Output of a DFT surrogate for materials that may not exist (not calculations).

tetragonal Ni6IrZn in P4/mmm, no. 123 by ML-r2SCAN -> bare plasma frequency ωpl 4.76 eV
amorphous 83.5Bi2O3–16.5BaO (mol%) by ML-r2SCAN with HSE06's shift (remark: a learned potential made the glass; this method failed a lab check) -> predicted Tauc optical gap 2.93 eV
Fe(110) on ZrO2(−111) (baddeleyite structure) by ML-r2SCAN+rVV10 with HSE06 band edges -> Ec − EF at the interface 1.45 eV
Sb3Y on amorphous HfO2 with 2 O/nm² between them by ML-r2SCAN (remark: a learned potential made the glass; this method failed a lab check) -> effective workfunction Φ_eff 4.11 eV